These calculated values have been blurred a little, so none is exact.

Based on approximate r²SCAN+rVV10 with HSE06 band edges, the valence offset (film less substrate) for tetragonal WO3(001) on an orthorhombic TiP2S6(100) substrate is estimated at -1.3 eV.
Estimated valence offset (film less substrate) for orthorhombic ZnGeN2(010) on a SiO2(101) (P41212) substrate (approximate r²SCAN+rVV10 with HSE06 band edges): 1.4 eV.
The value we adopt for the approximate r²SCAN+rVV10 with HSE06 band edges valence offset (film less substrate) of P63/mmc InGaO3(10-12) on P-4m2 InGaSb2(100) [zincblende (110)] is -3.2 eV.
Method: approximate r²SCAN+rVV10 with HSE06 band edges; property: valence offset (film less substrate); structure: R-3c IrF3(01-12) on C2/c Ta2O5(100); value: about 2.23 eV.
The approximate r²SCAN+rVV10 with HSE06 band edges valence offset (film less substrate) for tetragonal InGaP2(112) [zincblende (110)] on a M'-GdTaO4(001) substrate (remark: 4f levels left out) is about 3.40 eV.
The table lists the approximate r²SCAN+rVV10 with HSE06 band edges valence offset (film less substrate) for hexagonal MoTe2(0001) on a cubic CdTe(111)B substrate as -0.3 eV.
Modelling cubic OsSi(100) on a TiSi2-type RuAl2(111) substrate with approximate r²SCAN+rVV10 with HSE06 band edges, one finds that the valence offset (film less substrate) is about -0.71 eV.
According to approximate r²SCAN+rVV10 with HSE06 band edges, the valence offset (film less substrate) for C2/m MnPS3(001) on 6H SiC(0001)B equals about -1.38 eV.
System: P2/c YTaO4(001) on Pnma CaTiO3(010); functional: approximate r²SCAN+rVV10 with HSE06 band edges; valence offset (film less substrate): about -0.47 eV.
If approximate r²SCAN+rVV10 with HSE06 band edges is used for cubic InP(110) on a 1:2 ordered perovskite Ba3MgNb2O9(11-20) substrate, the resulting valence offset (film less substrate) is 2.31 eV.
Modelling cubic ScN(100) on a trigonal BaMg2Bi2(10-11) substrate with approximate r²SCAN+rVV10 with HSE06 band edges, one finds that the valence offset (film less substrate) is -1.04 eV.
